Formula; Symmetry; Method; Photon energy at which the direct absorption coefficient reaches 10 μm⁻¹ [eV]
NiBa2AgO4; C2221; ML-r2SCAN shifted to the HSE06 gap; 1.87
NiCd₂RbF₈; P2/m, monoclinic; ML-r2SCAN shifted to the HSE06 gap; 3.76
HfSnTe4; Cmc21; ML-r2SCAN+rVV10 shifted to the HSE06 gap; 1.59
RbNaGeF6; Pmmm; ML-r2SCAN+rVV10 shifted to the HSE06 gap; 9.48